Rough figures, taken from calculations and perturbed at random.

Using approximate HSE06, we find that the segregation energy E_seg from the Al0.5Ga0.5As interior for Fe incorporated on Al or Ga sites at the Al0.5Ga0.5As/GaAs(001) heterojunction interface (at a coverage of 1.56 × 10¹⁴ atoms cm⁻²) is about 0.0 eV.
For N in place of Ge at the interface of GaAs on Ge(001) (0.78×10¹⁴ per cm²), the approximate r2SCAN interfacial segregation energy (Ge bulk reference) is -0.45 eV.
The interfacial segregation energy (Ge bulk reference) that approximate HSE06 assigns to P incorporated on Ge or Si sites at the boundary between the Ge layer and the underlying Si(111) (at a coverage of 1.95 × 10¹⁴ atoms cm⁻²) is -0.35 eV.
In approximate HSE06, the segregation energy E_seg from the Si0.75Ge0.25 interior associated with a substitutional Tl impurity (Ge or Si site) at the Si0.75Ge0.25-on-Si(110) interface (at a coverage of 1.19 × 10¹⁴ atoms cm⁻²) (remark: the alloy is an ordered stand-in) is -0.05 eV.
The approximate r2SCAN prediction for the segregation energy E_seg from the In0.25Ga0.75As interior of In0.25Ga0.75As on (001) GaAs with Sb substitution for As at the interface (at a coverage of 0.78 × 10¹⁴ atoms cm⁻²) is about 0.0 eV.
With approximate r2SCAN, the segregation energy E_seg from the In0.25Ga0.75N interior for Cl as an interstitial at the interface of In0.25Ga0.75N on GaN(0001) (2.85×10¹⁴ per cm²) is -0.28 eV.
The segregation energy E_seg from the In0.5Ga0.5As interior obtained with approximate HSE06 for an interstitial hydrogen atom at the interface of In0.5Al0.5As grown on (001)-oriented In0.5Ga0.5As (at a coverage of 1.44 × 10¹⁴ atoms cm⁻²) is 0.1 eV.
Turning to B in place of Ge or Si at the interface of Ge on Si(110) (1.59×10¹⁴ per cm²), the approximate HSE06 interfacial segregation energy (Si bulk reference) amounts to -0.5 eV.
We consider substitutional S on the Ge site at the GaAs/Ge(110) interface (at a coverage of 1.46 × 10¹⁴ atoms cm⁻²) (remark: another sort of site lies lower), for which the approximate r2SCAN interfacial segregation energy (Ge bulk reference) is -0.48 eV.
Approximate r2SCAN puts the segregation energy E_seg from the GaAs interior for an interstitial fluorine atom at the interface of Al0.25Ga0.75As grown on (001)-oriented GaAs (at a coverage of 0.78 × 10¹⁴ atoms cm⁻²) at -0.57 eV.
In the approximate r2SCAN description of In0.25Ga0.75As on (001) GaAs with Te substitution for As at the interface (at a coverage of 0.78 × 10¹⁴ atoms cm⁻²), the segregation energy E_seg from the GaAs interior is about 0.0 eV.
Using approximate r2SCAN, we find that the segregation energy E_seg from the In0.5Al0.5As interior for Ge_Al, Ge_Ga or Ge_In at the In0.5Al0.5As/In0.5Ga0.5As(001) interface (at a coverage of 1.44 × 10¹⁴ atoms cm⁻²) is about 0.0 eV.
